Estimates for ideal, clean interfaces

diiron boride (101) grown on nickel (110)
functional: ML-predicted r2SCAN+rVV10
work of separation W_sep: 4.8 J m⁻²

tantalum arsenide (103) grown on orthorhombic cesium lead bromide (010)
functional: ML-predicted r2SCAN+rVV10
remark: this method failed a lab check: work of separation
work of separation W_sep: 0.56 J m⁻²

I41md NbP(103) on I-42d MgGeP2(110)
functional: ML-predicted r2SCAN+rVV10
remark: this method failed a lab check: work of separation
work of separation W_sep: 1.25 J m⁻²

Im-3m Fe(100) on Pnnm InS(100)
functional: ML-predicted r2SCAN+rVV10
remark: this method failed a lab check: work of separation
work of separation W_sep: 2.14 J m⁻²

Pt3Ge (101) grown on gadolinium scandate (110)
functional: ML-predicted r2SCAN+rVV10
remark: this method failed a lab check: work of separation
work of separation W_sep: 1.43 J m⁻²

SrMg2Sb2 (10-11) grown on hexagonal silicon nitride (10-10)
functional: ML-predicted r2SCAN+rVV10
work of separation W_sep: 1.67 J m⁻²

magnesium oxide (100) grown on ruthenium diphosphide (101)
functional: ML-predicted r2SCAN+rVV10
work of separation W_sep: 0.78 J m⁻²

Fd-3m YPt2(111) on Pm-3m TbHg(111)
functional: ML-predicted r2SCAN+rVV10
work of separation W_sep: 3.75 J m⁻²

Fd-3m Si(111) on P3121 AlAsO4(0001)
functional: ML-predicted r2SCAN+rVV10
work of separation W_sep: 1.73 J m⁻²

NbIr (101) grown on tantalum trisulfide (10-1)
functional: ML-predicted r2SCAN+rVV10
work of separation W_sep: 1.66 J m⁻²

rhenium (0001) grown on silver hexafluoroantimonate (110)
functional: ML-predicted r2SCAN+rVV10
remark: this method failed a lab check: work of separation
work of separation W_sep: 1.23 J m⁻²

Nb2Se3 (10-1) grown on potassium hexachloropalladate(IV) (110)
functional: ML-predicted r2SCAN+rVV10
remark: this method failed a lab check: work of separation
work of separation W_sep: 0.55 J m⁻²